Rough figures, taken from calculations and perturbed at random

## monoclinic HfO2, 1NN complex of Ca at a site normally held by Hf with Ca substituting for Hf
approximate HSE06 results
remark: the host may rearrange around Ca_Hf–Ca_Hf(-2)
transition level above valence band (-2/-4): 2.5 eV